Compound, Method, Remark, Result
In0.25Ga0.75As0.3125Sb0.6875–In0.5Al0.5As0.5625P0.4375 heterointerface on a (001) InAs substrate, ML-HSE06 with spin–orbit coupling, this method failed a lab check, CBM of In0.5Al0.5As0.5625P0.4375 relative to In0.25Ga0.75As0.3125Sb0.6875 0.28 eV
In0.1875Al0.125Ga0.6875P–ZnS0.75Te0.25 heterointerface on a (001) GaAs0.9375Sb0.0625 substrate, ML-HSE06 with spin–orbit coupling, this method failed a lab check, CBM of ZnS0.75Te0.25 relative to In0.1875Al0.125Ga0.6875P -0.03 eV
In0.625Ga0.375P–Al0.3125Ga0.6875As0.625P0.375 heterointerface on a (001) GaP substrate, ML-HSE06 with spin–orbit coupling, this method failed a lab check, CBM of Al0.3125Ga0.6875As0.625P0.375 relative to In0.625Ga0.375P 0.10 eV
Si0.625Ge0.375–Si0.34375Ge0.65625 heterointerface on a (110) Si0.5Ge0.5 substrate, ML-HSE06 with spin–orbit coupling, this method failed a lab check, CBM of Si0.34375Ge0.65625 relative to Si0.625Ge0.375 0.14 eV
In0.125Ga0.875As–In0.75Ga0.25As0.875Sb0.125 heterointerface on a (001) In0.25Al0.75As substrate, ML-HSE06 with spin–orbit coupling, this method failed a lab check, CBM of In0.75Ga0.25As0.875Sb0.125 relative to In0.125Ga0.875As -0.30 eV
Al0.625Ga0.375P/Al0.5625Ga0.4375Sb on GaAs(001), ML-HSE06 with spin–orbit coupling, this method failed a lab check, CBM of Al0.5625Ga0.4375Sb relative to Al0.625Ga0.375P 0.14 eV
aluminum arsenide–Al0.4375Ga0.5625As heterointerface on a (001) AlP substrate, ML-HSE06 with spin–orbit coupling, this method failed a lab check, CBM of Al0.4375Ga0.5625As relative to AlAs 0.35 eV
Hg0.6875Cd0.3125Te/Cd0.5625Mg0.4375Se0.3125Te0.6875 on ZnTe(001), ML-HSE06 with spin–orbit coupling, this method failed a lab check, CBM of Cd0.5625Mg0.4375Se0.3125Te0.6875 relative to Hg0.6875Cd0.3125Te 0.94 eV